tetragonal Ag$_{2}$MnV$_{2}$O$_{7}$ (P$\bar{4}$2$_{1}$m) by ML-hybrid DFT (HSE06) → estimated band gap 3.14 eV